Task: estimate the ML-r2SCAN+U result for Ba$_{3}$Ga$_{2}$O$_{14}$Sb$_{2}$Sr$_{3}$ [P4$_{2}$cm].
Answer: conduction-band effective mass 0.33 mₑ

Task: estimate the ML-r2SCAN+rVV10 result for MnAg9Te3S9I3Cl2 [P-1].
Answer: conduction-band effective mass 1.36 mₑ

Q: What does ML-r2SCAN+rVV10 give for Cl$_{5}$InZr [C2/c]?
A: The conduction-band effective mass is 2.58 mₑ.

Q: What does ML-r2SCAN+rVV10 give for C16H16Au2 [P21/c]?
A: The conduction-band effective mass is 1.47 mₑ.

Task: estimate the ML-DFT (r2SCAN) result for Na$_{3}$PtZrO$_{3}$·7H$_{2}$O [P2$_{1}$].
Answer: conduction-band effective mass 10.6 mₑ

Q: What does ML-r2SCAN+U give for Ba$_{2}$KMoO$_{5}$ [P3m1]?
A: The conduction-band effective mass is 3.0 mₑ.

Task: estimate the ML-DFT (r2SCAN) result for Na9TaCu6Te4Se6 [P-1].
Answer: conduction-band effective mass 0.69 mₑ

Q: What does ML-r2SCAN+rVV10 give for Zn2SbS3 [P21/m]?
A: The conduction-band effective mass is 0.88 mₑ.

Task: estimate the ML-r2SCAN+rVV10 result for As$_{2}$K$_{2}$LiTi [Ibam].
Answer: conduction-band effective mass 1.65 mₑ

Q: What does ML-DFT (r2SCAN) give for AsLiNb$_{2}$O$_{8}$ [C2/c]?
A: The conduction-band effective mass is 2.07 mₑ.

Task: estimate the ML-DFT (r2SCAN) result for Li$_{4}$O$_{8}$RhY$_{3}$ [R$\bar{3}$m].
Answer: conduction-band effective mass 1.39 mₑ

Task: estimate the ML-r2SCAN+U result for Fe$_{2}$MgO$_{3}$ [Cmcm].
Answer: conduction-band effective mass 0.44 mₑ

Task: estimate the ML-DFT (r2SCAN) result for La$_{3}$NOSe$_{2}$ [C2/m].
Answer: conduction-band effective mass 1.10 mₑ

Q: What does ML-DFT (r2SCAN) give for Cs$_{4}$IO$_{7}$Rb$_{3}$Sn$_{2}$ [Cm]?
A: The conduction-band effective mass is 0.42 mₑ.

Q: What does ML-DFT (r2SCAN) give for Ir$_{3}$Mg$_{3}$O$_{21}$Ta$_{3}$W [P4$_{2}$nm]?
A: The conduction-band effective mass is 5.5 mₑ.

Task: estimate the ML-DFT (r2SCAN) result for CaZnCuTeO6 [P-1].
Answer: conduction-band effective mass 12.6 mₑ

Q: What does ML-r2SCAN+rVV10 give for AlLiMgTe$_{4}$Zn [I$\bar{4}$]?
A: The conduction-band effective mass is 0.35 mₑ.

Task: estimate the ML-DFT (r2SCAN) result for AlF$_{6}$KTl$_{2}$ [Fm$\bar{3}$m].
Answer: conduction-band effective mass 0.56 mₑ

Task: estimate the ML-r2SCAN+rVV10 result for C14H12FNO3Mo [P-1].
Answer: conduction-band effective mass 8.8 mₑ

Task: estimate the ML-r2SCAN+U result for Ni2CoF6 [Cc].
Answer: conduction-band effective mass 18.2 mₑ

Q: What does ML-r2SCAN, without spin-orbit coupling, over all directions give for BeSe [P$\bar{3}$m1]?
A: The conduction-band effective mass is 0.43 mₑ.

Task: estimate the ML-r2SCAN+rVV10 result for C$_{5}$H$_{9}$YN$_{2}$O$_{8}$ [C222$_{1}$].
Answer: conduction-band effective mass 6.7 mₑ

Q: What does ML-r2SCAN+U give for CeO$_{8}$Ta$_{2}$V [C2/m]?
A: The conduction-band effective mass is 3.3 mₑ.

Q: What does ML-r2SCAN+U give for As$_{2}$FeS$_{8}$Sr [C2/m]?
A: The conduction-band effective mass is 2.21 mₑ.

Task: estimate the ML-DFT (r2SCAN) result for Na2B5C2N3 [C2/c].
Answer: conduction-band effective mass 0.52 mₑ

Q: What does ML-r2SCAN+rVV10 give for As$_{2}$CuPdRb$_{4}$ [P$\bar{1}$]?
A: The conduction-band effective mass is 0.83 mₑ.

Task: estimate the ML-r2SCAN+rVV10 result for C$_{14}$H$_{12}$Cl$_{2}$NiO$_{2}$ [C2/c].
Answer: conduction-band effective mass 9.2 mₑ

Task: estimate the ML-r2SCAN+rVV10 result for CdCl$_{4}$H$_{14}$N$_{2}$Sb$_{12}$ [I$\bar{4}$m2].
Answer: conduction-band effective mass 0.41 mₑ

Task: estimate the ML-DFT (r2SCAN) result for MnScTiO5 [P21/m].
Answer: conduction-band effective mass 3.0 mₑ

Q: What does ML-r2SCAN+rVV10 give for Be$_{2}$F$_{3}$I [Cm]?
A: The conduction-band effective mass is 0.52 mₑ.

Task: estimate the ML-r2SCAN+rVV10 result for C7H8O3As [P212121].
Answer: conduction-band effective mass 5.1 mₑ

Task: estimate the ML-r2SCAN+rVV10 result for ordered CdTe$_{0.75}$Se$_{0.25}$ [P$\bar{4}$m2].
Answer: conduction-band effective mass 0.104 mₑ